Estimates, from a fitted model

Table. ML-estimated optical refractive index.
Ti<sub>1.33</sub>Fe<sub>0.67</sub>O<sub>3</sub>: 2.29
DyNb<sub>0.75</sub>Ta<sub>0.25</sub>O<sub>4</sub>: 2.14
Cd<sub>0.15</sub>Mn<sub>0.85</sub>Te: 3.00